Estimated by a model fitted to DFT

At the estimated r2SCAN+rVV10 level, a NbAs(101)/NbP(101) junction shows a work of separation (WoS) of 3.9 J/m^2.
At the estimated r2SCAN+rVV10 level, a MgPd(100)/Ag2O(110) junction (remark: this method failed a lab check: work of separation) shows a work of separation (WoS) of 3.9 J/m^2.
According to estimated r2SCAN+rVV10, a LuPd(111)/Zr5Al3C(0001) junction has a work of separation (WoS) of 3.8 J/m^2.
At the estimated r2SCAN+rVV10 level, a monoclinic MoO2(10-1)/ScNi2(111) junction shows a work of separation (WoS) of 3.1 J/m^2.
At the estimated r2SCAN+rVV10 level, an Ir(111) coating on TiC(001) (remark: this method has passed no lab check, and failed one on pairs that react) shows an interfacial cleavage energy of 3.5 J/m^2.
According to estimated r2SCAN+rVV10, a ZrC(100)/Pt6Si5(001) junction has a work of separation (WoS) of 2.6 J/m^2.
According to estimated r2SCAN+rVV10, an ErAs(100)/BaCl2(100) junction (remark: this method failed a lab check: work of separation) has a work of separation (WoS) of 0.6 J/m^2.
According to estimated r2SCAN+rVV10, a CoSi2(110)/Hf3Te2(001) junction has a work of separation (WoS) of 0.8 J/m^2.